Surrogate-model predictions

4H-SiC in P63mc, As on Si's site next to Co on C's site by ML-estimated HSE06 → binding energy of the complex (positive means attraction) for (As_Si-Co_C)[+] from As_Si[+] + Co_C[0] 0.71 eV